# Machine-learning estimates for real and hypothetical materials (not first-principles results)

Compound	Symmetry	Case	Method	Remark	Result
KNa2YSi6O15	Imma	B on Si's site, in the growth that favours it most	ML-r²SCAN with HSE06 band edges	further charges may be stable	defect formation energy at mid-gap 0.74 eV
Mg2Zn2SnGe3As8	C2221, #20	vacancy on the arsenic sublattice (V_{As}), defect formation energy minimized over growth conditions	ML-r²SCAN+rVV10 with HSE06 band edges	further charges may be stable	defect formation energy at mid-gap 1.76 eV
ordered In0.25Al0.75P	P-43m, #215	aluminum interstitial (Al_{i}), defect formation energy minimized over growth conditions	ML-r²SCAN with HSE06 band edges	further charges may be stable	defect formation energy at mid-gap 3.37 eV
alumotantite (AlTaO4)	-	chlorine on the oxygen site (Cl_{O}), defect formation energy minimized over growth conditions	ML-r²SCAN with HSE06 band edges	further charges may be stable	defect formation energy at mid-gap 1.25 eV
ordered Mg0.25Cd0.75Te	P-43m, #215	ruthenium on the magnesium site (Ru_{Mg}), defect formation energy minimized over growth conditions	ML-r²SCAN+rVV10 with HSE06 band edges	further charges may be stable	defect formation energy at mid-gap 1.87 eV
Y2WO6	P212121, #19	hydrogen at an interstitial site (H_{i}), defect formation energy minimized over growth conditions	ML-r²SCAN with HSE06 band edges	further charges may be stable	defect formation energy at mid-gap -0.05 eV
FeP4	C2/c, #15	hydrogen at an interstitial site (H_{i})	an ML model of the study of a defect (r²SCAN, against HSE06's band edges)	further charges may be stable	defect formation energy E_f (EF at midgap, most favorable chemical potentials) 1.57 eV
LiBa3SiTe4I3	P63, #173	antimony on the tellurium site (Sb_{Te})	an ML model of the study of a defect (r²SCAN, against HSE06's band edges)	further charges may be stable	defect formation energy E_f (EF at midgap, most favorable chemical potentials) 1.77 eV
Bi4Cu4S9	Pnma, #62	fluorine at an interstitial site (F_{i}), defect formation energy minimized over growth conditions	ML-r²SCAN with HSE06 band edges	further charges may be stable	defect formation energy at mid-gap 0.84 eV
Sm3CuSnS7	P63, #173	vacancy on the samarium sublattice (V_{Sm}), defect formation energy minimized over growth conditions	ML-r²SCAN with HSE06 band edges	further charges may be stable	defect formation energy at mid-gap 1.91 eV
GeSi2C3	Cmc21, #36	hydrogen at an interstitial site (H_{i})	an ML model of the study of a defect (r²SCAN+rVV10, against HSE06's band edges)	further charges may be stable	defect formation energy E_f (EF at midgap, most favorable chemical potentials) 2.82 eV
CuInW2O8	C2/c, #15	magnesium on the copper site (Mg_{Cu}), defect formation energy minimized over growth conditions	ML-r²SCAN with HSE06 band edges	further charges may be stable	defect formation energy at mid-gap 0.39 eV
Na3BP2	P21/c, #14	beryllium on the boron site (Be_{B}), defect formation energy minimized over growth conditions	ML-r²SCAN with HSE06 band edges	further charges may be stable	defect formation energy at mid-gap 0.65 eV
ZrS2	R-3m, #166	scandium on the zirconium site (Sc_{Zr}), defect formation energy minimized over growth conditions	ML-r²SCAN+rVV10 with HSE06 band edges	further charges may be stable	defect formation energy at mid-gap 0.65 eV
CaLiP	P-62m	Ca vacancy, in the growth that favours it most	ML-r²SCAN with HSE06 band edges	further charges may be stable	defect formation energy at mid-gap 1.56 eV
MgAg2O2	I41/amd, #141	silver-on-magnesium antisite defect (Ag_{Mg}), defect formation energy minimized over growth conditions	ML-r²SCAN with HSE06 band edges	further charges may be stable	defect formation energy at mid-gap 0.86 eV